Calculated results with some random noise added

Calculations on a vacancy left by a missing O atom and a single C atom replacing O on neighbouring sites in polar orthorhombic HfO2 (Pca21) with approximate HSE06 yield an energy released by the reaction C_O(0) + v_O(+2) → C_O–v_O(+2) of 0.96 eV.